CdCoSnHgS4 (P1) by ML-r²SCAN+rVV10 → largest atomic moment 2.3 μB
W3SnGe2 (I4/mmm) by ML-r²SCAN → Young's modulus 251 GPa
Cu2MoO4(SeO3)2 (P-1) by ML-r²SCAN → Debye temperature of the mean phonon frequency 714 K
Na4PdP2Se8 (P-1) by ML-r²SCAN + SOC → valence spin splitting coefficient α 0.000 eV Å
KSr2Ti2OsO9 (P4mm), at 300 K by ML-r²SCAN → median speed (heat carriers) 3.4 km/s
NbCr2FeSi2Tc (Pmmm) by ML-r²SCAN → spin polarisation at Fermi level 4 %
Y5Si2Sb (P-31m) by ML-r²SCAN → mean sound speed 3.1 km/s
Y3ZnSr (Cmcm) by ML-r²SCAN → elastic constant (C66) 26 GPa
Ba2Pa2O7 (Imma) by ML-r²SCAN → highest polar longitudinal frequency 696 cm-1
AgZnTe2 (I-42d) by ML-r²SCAN → reflectance (633 nm) 15 %
AgCd2GaS4 (I-42m), In-for-Cd substitution by ML-HSE06 (remark: further charges may be stable) → transition level below conduction band (+1/0) 0.0 eV
CsY5Se8 (C2/m) by ML-r²SCAN+rVV10 → cohesive energy 5.3 eV/atom